Surrogate-model predictions for possibly hypothetical materials (not first-principles results)

Q: What does ML-r²SCAN give for AgHg₂GaTe₄ (space group #121)?
A: The ε_∞ (r2SCAN) is 13.

Q: What does ML-r2SCAN and r2SCAN+rVV10 give for InSiSe₃ (space group #12)?
A: The optical dielectric constant is 7.9.